# A fitted model's guesses for real and hypothetical materials (not calculations)

| formula | space group | case | functional | remark | result |
|---|---|---|---|---|---|
| AlAs0.8125Sb0.1875/Hg0.375Zn0.625S heterostructure, strained to GaAs (110) | - | - | ML-HSE06 + spin-orbit coupling | this method failed a lab check | hole barrier from the first layer into the second 1.07 eV |
| trigonal SrC6Cl | #164 | - | ML-DFT (r2SCAN) | - | estimated band gap 0.00 eV |
| InP/AlAs0.8125Sb0.1875 heterostructure, strained to InP (001) | - | - | ML-HSE06 + spin-orbit coupling | this method failed a lab check | hole barrier from the first layer into the second -0.26 eV |
| palmierite-type Sr3V2O8(0001)/hexagonal ZnO(10-10) heterojunction | - | - | ML-r2SCAN+rVV10 with HSE06 band edges | - | valence offset (film less substrate) -0.91 eV |
| interface between Co(0001) and WO3(−101) | - | - | ML-r2SCAN+rVV10 with HSE06 band edges | - | electron barrier -0.01 eV |
| TmSe3Si2 | P6/mmm | (11-21) surface | ML-DFT (r2SCAN) | - | surface energy 0.16 J/m² |
| hexagonal LuW2C3 | #194 | (10-10)-oriented surface | ML-RPBE | - | adsorption energy of CH3 by RPBE -0.03 eV |
| Pbam Ti9Se2(010) on R-3 TiNb3O6(11-20) | - | - | ML-r2SCAN+rVV10 with HSE06 band edges | this method failed a lab check | electron barrier 0.47 eV |
| RaTe3 | R3 | Sr on Te's site | ML-r2SCAN+rVV10 with HSE06 band edges | further charges may be stable | transition level above valence band (+1/0) 0.59 eV |
| CsSc(SeO4)2 | P-3 | - | ML-DFT (r2SCAN) | - | mean electron mass 1.71 electron masses |
| cubic Y4TiAl | #216 | - | ML-DFT (r2SCAN) | - | energy of formation -0.08 eV per atom |
| orthorhombic KNa7Sr8Sb8 | #74 | - | ML-r2SCAN+rVV10 | - | energy of formation -0.99 eV per atom |
| ScCo/4H-SiC(0001) interface | - | - | ML-DFT (r2SCAN) | - | interface energy 1.52 J/m² |
| monoclinic AgAs2 | #14 | - | ML-hybrid DFT (HSE06) | - | shear modulus 23.0 GPa |
| a-Ti0.57K0.43Ox | - | - | ML-DFT (r2SCAN) | a learned potential made the glass | static dielectric constant 14.4 |
| PbZr0.75Ti0.25O3/BaSnO3 on Sr0.5Pb0.5HfO3(001) | - | - | an ML model of a dielectric-dependent hybrid + spin-orbit coupling | this method failed a lab check | hole barrier from the first layer into the second 1.37 eV |